Machine-learning estimates for possibly hypothetical materials:

At the ML-HSE06 + SOC level, a Ga0.5625In0.4375As/AlP0.375As0.625 heterostructure on a (001) GaAs substrate (remark: this method failed a lab check) shows an electron barrier from the first layer into the second of 0.28 eV.
According to ML-HSE06 + SOC, a GaSb0.375As0.625/Mg0.8125Hg0.1875S heterostructure on a (001) AlAs substrate (remark: this method failed a lab check) has an electron barrier from the first layer into the second of -0.16 eV.
At the ML-HSE06 + SOC level, Al0.4375Ga0.5625N/In0.0625Al0.8125Ga0.125N on GaN(0001) (remark: this method failed a lab check) shows an electron barrier from the first layer into the second of 0.28 eV.
According to ML-HSE06 + SOC, Si0.21875Ge0.78125/Si0.65625Ge0.34375 on Al0.0625Ga0.9375As(001) (remark: this method failed a lab check) has an electron barrier from the first layer into the second of -0.42 eV.
According to ML-HSE06 + SOC, an InAs/Al0.4375In0.5625P heterostructure on a (001) InP substrate (remark: this method failed a lab check) has an electron barrier from the first layer into the second of 0.87 eV.
At the ML-HSE06 + SOC level, an In0.0625Al0.125Ga0.8125As0.3125Sb0.6875/InP0.3125As0.6875 heterostructure on a (001) InAs substrate (remark: this method failed a lab check) shows an electron barrier from the first layer into the second of -0.52 eV.
According to ML-HSE06 + SOC, a Ga0.6875Al0.3125As/Ga0.25In0.75P heterostructure on a (001) InP substrate (remark: this method failed a lab check) has an electron barrier from the first layer into the second of -0.13 eV.
At the ML-HSE06 + SOC level, an In0.4375Ga0.5625As0.3125Sb0.6875/AlSb0.625As0.375 heterostructure on a (110) GaSb substrate (remark: this method failed a lab check) shows an electron barrier from the first layer into the second of 0.70 eV.
At the ML-HSE06 + SOC level, InAs/GaAs0.5Sb0.5 on Hg0.0625Cd0.9375Se(110) (remark: this method failed a lab check) shows an electron barrier from the first layer into the second of 0.32 eV.
At the ML-HSE06 + SOC level, a Ga0.0625Al0.9375N/In0.1875Al0.375Ga0.4375N heterostructure on a (0001) GaN substrate (remark: this method failed a lab check) shows an electron barrier from the first layer into the second of -1.33 eV.
At the ML-HSE06 + SOC level, a Ga0.8125Al0.1875As/AlP0.5As0.5 heterostructure on a (001) GaSb substrate (remark: this method failed a lab check) shows an electron barrier from the first layer into the second of 0.19 eV.
According to ML-HSE06 + SOC, a Cd0.875Zn0.125Se/Ga0.6875In0.3125As heterostructure on a (001) In0.96Ga0.04P substrate (remark: this method failed a lab check) has an electron barrier from the first layer into the second of 0.04 eV.
According to ML-HSE06 + SOC, an In0.5Al0.5As0.875Sb0.125/In0.125Al0.0625Ga0.8125Sb heterostructure on a (001) InP substrate (remark: this method failed a lab check) has an electron barrier from the first layer into the second of 0.33 eV.
At the ML-HSE06 + SOC level, an AlP0.0625As0.9375/GaP heterostructure on a (001) ZnSe substrate (remark: this method failed a lab check) shows an electron barrier from the first layer into the second of -0.03 eV.
According to ML-HSE06 + SOC, a ZnO/Ga0.6875Al0.3125N heterostructure on a (0001) GaN substrate (remark: this method failed a lab check) has an electron barrier from the first layer into the second of 0.73 eV.
At the ML-HSE06 + SOC level, a ZnSe/Sn0.03125Ge0.96875 heterostructure on a (110) Ge substrate (remark: this method failed a lab check) shows an electron barrier from the first layer into the second of -0.10 eV.
According to ML-HSE06 + SOC, a Ge0.9375Si0.0625/Ge0.5Si0.5 heterostructure on a (001) Si0.1875Ge0.8125 substrate (remark: this method failed a lab check) has an electron barrier from the first layer into the second of -0.32 eV.
At the ML-HSE06 + SOC level, a CdS/InP0.875As0.125 heterostructure on a (001) In0.25Al0.75Sb substrate (remark: this method failed a lab check) shows an electron barrier from the first layer into the second of -0.03 eV.
At the ML-HSE06 + SOC level, In0.75Ga0.25As/Al0.9375Ga0.0625Sb on In0.5Al0.5As(001) (remark: this method failed a lab check) shows an electron barrier from the first layer into the second of 0.97 eV.
According to ML-HSE06 + SOC, a Mg0.8125Hg0.1875Te/Cd0.625Hg0.375Te heterostructure on a (001) CdTe substrate (remark: this method failed a lab check) has an electron barrier from the first layer into the second of -0.89 eV.
According to ML-HSE06 + SOC, an Al0.6875In0.3125As/Al0.1875In0.8125As heterostructure on a (001) GaAs substrate (remark: this method failed a lab check) has an electron barrier from the first layer into the second of -0.59 eV.
According to ML-HSE06 + SOC, an AlSb0.75P0.25/Al0.625In0.375As heterostructure on a (001) AlP substrate (remark: this method failed a lab check) has an electron barrier from the first layer into the second of 0.33 eV.
According to ML-HSE06 + SOC, a Zn0.4375Hg0.5625Se/In0.9375Al0.0625As0.5P0.5 heterostructure on a (001) GaAs substrate (remark: this method failed a lab check) has an electron barrier from the first layer into the second of 0.64 eV.
According to ML-HSE06 + SOC, an AlP0.5As0.5/GaAs heterostructure on a (001) ZnSe substrate (remark: this method failed a lab check) has an electron barrier from the first layer into the second of 0.16 eV.